Surrogate-model predictions

{"formula": "θ-Al₂O₃", "sg": "C2/m", "case": "Kᵢ–Clᵢ complex", "xc": "surrogate HSE", "remark": "shallow levels aren't counted", "charge-state transition level (+2/+1) referenced to the VBM [eV]": 1.87}
{"formula": "baddeleyite-type HfO₂", "case": "Na_{Hf}–Lu_{Hf} complex", "xc": "surrogate HSE", "remark": "shallow levels aren't counted", "charge-state transition level (+1/0) referenced to the VBM [eV]": 0.5}
{"formula": "4H-SiC", "case": "Clᵢ–W_{C} complex", "xc": "surrogate HSE", "remark": "shallow levels aren't counted", "charge-state transition level (+1/0) referenced to the VBM [eV]": 2.27}
{"formula": "β-Si3N4", "sg": "P63/m", "case": "Be on Si's site next to C on Si's site", "xc": "ML-estimated HSE", "remark": "shallow levels aren't counted", "charge-state transition level (-1/-2) referenced to the VBM [eV]": 2.09}